Machine-learning estimates for possibly hypothetical materials (not first-principles results).

Formula, Symmetry, Functional, Debye characteristic temperature [K]
Ba7In9AgBi10, I-4m2, ML-r2SCAN, 138
Li4Al3Ge3S12I, P-43n, ML-r2SCAN, 291